Estimated by a model fitted to DFT

I4/mcm Co2B(110)/Cmcm TiSi2(010) junction | ML-predicted r2SCAN+rVV10 | work of separation: 4.9 J/m²
I4/mmm HfH2(101)/Cmc21 SrBi2Ta2O9(100) junction | ML-predicted r2SCAN+rVV10 (remark: this method failed a lab check: work of separation) | work of separation: 2.5 J/m²
I41/amd LuPO4(110) on R-3m Ba3V2O8(0001) | ML-predicted r2SCAN+rVV10 | work of separation: 0.8 J/m²
Cmcm TaB(010)/I4/mmm K2UO4(001) junction | ML-predicted r2SCAN+rVV10 (remark: this method failed a lab check: work of separation) | work of separation: 0.6 J/m²
Cmcm ScGe(001)/Pmmn Cu3Al(100) junction | ML-predicted r2SCAN+rVV10 | work of separation: 2.1 J/m²
Pm-3m RuAl(110)/P21/c As2Se3(010) junction | ML-predicted r2SCAN+rVV10 (remark: this method failed a lab check: work of separation) | work of separation: 1.6 J/m²
Fd-3m HfMo2(100)/Cmcm Ta3N5(110) junction | ML-predicted r2SCAN+rVV10 (remark: this method failed a lab check: work of separation) | work of separation: 3.7 J/m²
Pmn21 Cu3PSe4(010)/R-3m YOF(0001) junction | ML-predicted r2SCAN+rVV10 | work of separation: 0.3 J/m²
Immm RbO(011)/R-3m YOF(0001) junction | ML-predicted r2SCAN+rVV10 | work of separation: 0.2 J/m²
Fm-3m DyH2(111)/Cmcm InI(001) junction | ML-predicted r2SCAN+rVV10 (remark: this method failed a lab check: work of separation) | work of separation: 0.8 J/m²
R-3m CuRhO2(10-11)/F-43m InP(100) junction | ML-predicted r2SCAN+rVV10 | work of separation: 2.2 J/m²
C54-type TiSi2(010) with a NiAl(110) overlayer | ML-predicted r2SCAN+rVV10 (remark: this method has passed no lab check, and failed one on pairs that react) | work of separation: 2.8 J/m²